compound	space group	case	theory	remark	result
DyAgTe2	P-421m	-	ML-r²SCAN+rVV10	-	electron effective mass m* 0.49 m_0
monoclinic NbTe2(20-1) on monoclinic ScAl3N4(010) [wurtzite (11-20)]	-	-	ML-r²SCAN+rVV10 with HSE06 band edges	this method failed a lab check	n-type SBH 3.52 eV
ErH2/ZnTe(110) interface	-	-	ML-r²SCAN with HSE06 band edges	this method failed a lab check; 4f levels left out	n-type SBH 0.67 eV
AmHf2N3	Immm	neutral N monovacancy, N-rich conditions	ML-r²SCAN	-	formation energy E_f 3.66 eV